{"compound": "CaK₂H₄", "space_group": "I4/mmm", "method": "ML-DFT (r2SCAN)", "hole effective mass mh* [m₀]": 2.9}
{"compound": "a-As₂O₅ on 4H-SiC", "method": "ML-r2SCAN with hybrid band edges", "remark": "a learned potential made the glass; this method failed a lab check", "conduction-edge offset (As₂O₅ relative to 4H-SiC) [eV]": 0.7}
{"compound": "NdSeCl", "space_group": "P4/nmm", "method": "ML-r2SCAN+rVV10", "remark": "without LO-TO splitting", "highest optical phonon frequency at Γ [cm^-1]": 237}
{"compound": "Sn (110)/Nd₂O₃ (0001) stack", "method": "ML-r2SCAN+rVV10 with HSE06 band edges", "remark": "this method failed a lab check; 4f levels left out", "n-type Schottky barrier [eV]": 2.2}
{"compound": "Zn₂MoTi₃", "space_group": "Cmmm", "method": "ML-DFT (r2SCAN)", "unscreened plasma frequency [eV]": 2.6}
{"compound": "ErAu₂–SiGe (100) interface", "method": "ML-DFT (r2SCAN)", "interfacial energy γ [J/m2]": 0.6}
{"compound": "HfTiSi₃Sc₂Ge", "space_group": "Pmm2", "system": "(1 1 2)-oriented surface", "method": "ML-RPBE", "hydrogen adsorption energy calculated with the RPBE functional [eV]": -0.5}
{"compound": "Er₃Te₆P₆Pd₂₈", "space_group": "Fm3̄m", "system": "(1 0 0)-oriented surface", "method": "ML-DFT (r2SCAN)", "vacuum work function [eV]": 4.6}
{"compound": "LaAgSe2", "space_group": "P21/c", "system": "As on Se's site, in the growth that favours it most", "method": "ML-r2SCAN+rVV10 with HSE06 band edges", "remark": "further charges may be stable", "defect formation energy with EF halfway between the VBM and CBM [eV]": 0.9}
{"compound": "LiVO3", "space_group": "P21/c", "system": "(011) surface", "method": "ML-DFT (r2SCAN)", "ionization potential (IP) [eV]": 8.3}
{"compound": "glassy 72.8ZrO₂·24.6TiO₂·2.6Ta₂O₅", "method": "ML-r2SCAN+rVV10", "remark": "a learned potential made the glass", "elastic modulus (E) [GPa]": 135}
{"compound": "interface between CoAl (110) and YF₃ (010)", "method": "ML-r2SCAN+rVV10", "remark": "this method failed a lab check", "work of separation (WoS) [J/m2]": 0.3}
{"compound": "Zn0.125Mg0.875S0.8125Te0.1875/In0.5625Al0.4375P on InAs0.75Sb0.25(001)", "method": "ML-HSE06 + SOC", "remark": "this method failed a lab check", "valence band offset of Zn₀.₁₂₅Mg₀.₈₇₅S₀.₈₁₂₅Te₀.₁₈₇₅ with respect to In₀.₅₆₂₅Al₀.₄₃₇₅P [eV]": -0.8}
{"compound": "Ti₂Zr₂ZnSr₃O₁₂", "space_group": "P4₂/n", "method": "ML-DFT (r2SCAN)", "ΔEf [eV per atom]": -3.3}
{"compound": "interface between CuAu (101) and CaO (110)", "method": "ML-r2SCAN+rVV10", "remark": "this method failed a lab check", "work of separation (WoS) [J/m2]": 1.4}
{"compound": "a-Ti₀.₅In₀.₅N₁.₁₇ on 4H-SiC", "method": "ML-r2SCAN with hybrid band edges", "remark": "a learned potential made the glass; this method failed a lab check", "conduction-edge offset (Ti₀.₅In₀.₅N₁.₁₇ relative to 4H-SiC) [eV]": -1.0}
{"compound": "CdZnP₂O₇", "space_group": "P1̄", "system": "pair of P_Zn and Zn_P antisite defects, charge: 0", "method": "ML-DFT (r2SCAN)", "site-exchange energy for two neighboring atoms [eV]": 3.9}
{"compound": "MgSn₃Ca₄O₈", "space_group": "R3̄m", "method": "ML-DFT (r2SCAN)", "remark": "without LO-TO splitting", "highest optical phonon frequency at Γ [cm^-1]": 547}
{"compound": "I-4 ZnGa2Te4(100) on P63mc AlN(11-20)", "method": "ML-r2SCAN+rVV10", "remark": "this method failed a lab check", "work of interfacial separation [J/m2]": 0.3}
{"compound": "AuKTe", "space_group": "Pmma", "system": "(2 1 0)-oriented surface, from the bulk band edges", "method": "ML-hybrid DFT (HSE06)", "ionization potential (IP) [eV]": 4.7}
{"compound": "Ta₃Li₂Na₄O₉", "space_group": "P1̄", "method": "ML-hybrid DFT (HSE06)", "predicted band-gap energy [eV]": 1.0}
{"compound": "CoAgZnP", "space_group": "F-43m", "method": "ML-DFT (r2SCAN)", "predicted band-gap energy [eV]": 0.0}
{"compound": "PuRb₅O₆", "space_group": "P3̄m1", "method": "ML-r2SCAN+U", "average linear thermal expansivity at room temperature [ppm/K]": 23}
{"compound": "interface between Ta (110) and Mg-terminated KMgF₃ (001)", "method": "ML-r2SCAN+rVV10", "remark": "this method failed a lab check", "work of separation (WoS) [J/m2]": 0.6}